Estimates, from a fitted model

# ML-estimated Debye temperature Θ_D [kelvins]; ML-estimated melting temperature T_m [kelvins]; ML-estimated volume per atom V₀ [Å³/atom]; ML-estimated total thermal conductivity [W/(m K)]; ML-estimated enthalpy of formation [eV/atom]
Sr2MgTe0.8Mo0.2O6 = 498, 2000, 12.35, 3.2, -2.7
strontium tantalum oxide Sr7Ta4O19 = 358, 2200, 14.91, 2.1, -3.3
Fe0.88Co0.12Pt intermetallic = 305, 1700, 13.73, 53, -0.23
CaFeGe = 319, 1400, 19.83, 3.6, -0.41
thulium rhodium carbide TmRh3C = 346, 1800, 13.89, 3.9, -0.60
yttrium silicide Y5Si4 = 366, 1900, 23.2, 2.2, -0.9
TaSi2Rh2 (Cc) = 344, 2000, 14.03, 16, -0.75
Zr3Nb2In3 intermetallic = 304, 1900, 21.0, 13, -0.38